Provenance: each value below was estimated by a machine-learned model emulating the named method, and none was calculated or measured. Some random noise has been added.

The short answer is that the surrogate DFT-HSE06 binding energy of the complex (positive = bound) for neutral pair from neutral constituents for a complex of a Cu-for-Ge substitution and Ag at an interstitial site (Cu_{Ge}–Ag_{i}) in zinc-blende Si0.5Ge0.5 (atomically ordered alloy) is 1.52 eV.
In surrogate DFT-HSE06, the trap binding energy (last interstitial only, all species neutral, positive if trapped) associated with the Cl_i defect attached to a complex of one vacancy and three Zn on adjoining lattice sites in Si is about 5.2 eV.
In the surrogate DFT-HSE06 description of the Te4V complex in Si with an extra Zr atom between lattice sites attached (remark: all defects neutral), the interstitial trapping energy is about 0.6 eV.
For an extra Al atom between lattice sites held at a vacancy decorated with four Zn on adjacent substitutional sites in silicon (Si), the incremental binding energy (separate cluster and interstitial minus the combined complex, all neutral) expected from surrogate DFT-HSE06 is 3.84 eV.
The complex binding energy (positive = bound) for neutral pair from neutral constituents for sodium at a substitutional site next to rhenium at a substitutional site (Na(Ge)–Re(Ge)) in Ge, according to surrogate DFT-HSE06, is 1.7 eV.
Surrogate DFT-HSE06 puts the binding energy (positive if they attract) (between neutral defects) for a Pt–Se defect pair (Pt_Ge–Se_Si) in zincblende Si0.5Ge0.5 (alloy with ordered site occupancy) at 1.8 eV.
For an iron–silver defect pair (Feᵢ–Agᵢ) in silicon, we find the surrogate DFT-HSE06 binding energy of the complex for neutral pair from neutral constituents (> 0 is attractive) to be 0.5 eV.
The surrogate DFT-HSE06 result for the binding energy (neutral pair from neutral constituents, energy cost of separating the pair) of a pair made of Sc substituting for Si and Au at an interstitial site (Sc_Si–Au_i) in zinc blende Si0.5Ge0.5 (F-43m, alloy in an ordered configuration) is 2.50 eV.
Based on surrogate DFT-HSE06, the binding energy (positive if they attract) (between neutral defects) for the B_Ge–Li_i center in zincblende Si0.5Ge0.5 (ordered alloy) is estimated at about 1.42 eV.
The neutral-interstitial binding energy obtained with surrogate DFT-HSE06 for the defect in diamond-cubic Ge (Fd-3m) made by adding one Al atom in an interstitial position to a vacant site bordered by four Ga in substitutional positions is 3.84 eV.
With the surrogate DFT-HSE06 functional, the binding energy (positive if they attract) (between neutral defects) for a vacancy of Si next to Mn on Si's site in zinc-blende SiGe (F-43m, an ordered alloy) works out to 0.81 eV.
Property: Eb (positive = bound) for neutral defects; system: the Pt_Ge–Li_i center in diamond-cubic Ge; surrogate DFT-HSE06 value: 1.3 eV.
With exchange and correlation described by surrogate DFT-HSE06, the binding energy Eb (positive if bound) for neutral defects for the W-Mn pair (Wᵢ–Mnᵢ) in zinc-blende Si₀.₅Ge₀.₅ (ordered alloy phase) is 0.3 eV.
